Ba2Sr2Sb2Fe (space group I4/mmm), Ba migration by the vacancy mechanism, charge: 2, path: the easiest; ML-r2SCAN+rVV10 on a learned potential's paths; migration barrier: 0.86 eV
NiSrO₂ (space group Cmcm), Oᵢ diffusion, ion charge: -2, path: the easiest; ML-HSE06 on a learned potential's paths; migration barrier: 1.40 eV
PbTiO₃ (PTO) (space group P4mm), Pbᵢ diffusion, ion charge: 2, path: the easiest; ML-r2SCAN on a learned potential's paths; migration barrier: 0.20 eV
IrZr₃N (space group Cmcm), migration of the nitrogen vacancy, path: the easiest; ML-r2SCAN on a learned potential's paths; migration barrier: 2.87 eV
Fe₃Mg₉La (space group C2/m), Mgᵢ diffusion, path: the easiest; ML-r2SCAN on a learned potential's paths; migration barrier: 0.15 eV
Sn₃HfO₈ (space group P-1), migration of the oxygen vacancy, ion charge: -2, path: the easiest; ML-r2SCAN on a learned potential's paths; migration barrier: 1.14 eV
ZrTi2Ge (space group Cmcm), Ti migration by the vacancy mechanism, path: the easiest; ML-r2SCAN on a learned potential's paths; migration barrier: 1.03 eV
CdMg₃Te₄ (space group P-43m), Mgᵢ diffusion, ion charge: 1, path: the easiest; ML-HSE06 on a learned potential's paths; migration barrier: 0.78 eV
Mg3Zr2Sc2Co2O14 (space group Imm2), Sc migration by the vacancy mechanism, charge: 3, path: the easiest; ML-HSE06 on a learned potential's paths; migration barrier: 1.87 eV
CuMg₂O₃ (space group Immm), Mgᵢ diffusion, ion charge: 2, path: the easiest; ML-r2SCAN on a learned potential's paths; migration barrier: 0.76 eV
Ba₃Zr₃N (space group Fd-3m), Baᵢ diffusion, path: the easiest; ML-r2SCAN on a learned potential's paths; migration barrier: 0.28 eV
Bi₄Zn₁₁Se₁₀O₆ (space group P-1), migration of the oxygen vacancy, ion charge: -2, path: the easiest; ML-HSE06 on a learned potential's paths; migration barrier: 1.14 eV
Be₂BaAs₂ (space group I4/mmm), Baᵢ diffusion, ion charge: 3, path: the easiest; ML-r2SCAN+rVV10 on a learned potential's paths; migration barrier: 0.84 eV
Sn₃Pd₂BaLa₃ (space group P-62m), migration of the lanthanum vacancy, path: the easiest; ML-r2SCAN on a learned potential's paths; migration barrier: 1.37 eV
Ta2RuPtAlSb (space group R3m), Sb migration by the interstitial mechanism, path: the easiest; ML-HSE06 on a learned potential's paths; migration barrier: 1.31 eV
Al₂CuPd₃ (space group P4/mmm), Pdᵢ diffusion, path: the easiest; ML-r2SCAN on a learned potential's paths; migration barrier: 0.16 eV